Estimates from a network trained on simulations for real and hypothetical materials (not calculations).

Calculations on Mg6ScZn3As3P8 [P-1] with ML-hybrid DFT (HSE06) yield a predicted energy gap of 1.19 eV.

With ML-HSEsol, we obtain for O8 Se2 Zr1 [Pnnm] a predicted energy gap of 5.19 eV.